compound; symmetry; method; direct absorption edge (α = 10 μm⁻¹) [eV]
Na2Eu(SiO3)F3; Pbca; ML-r²SCAN shifted to the HSE06 gap; 3.94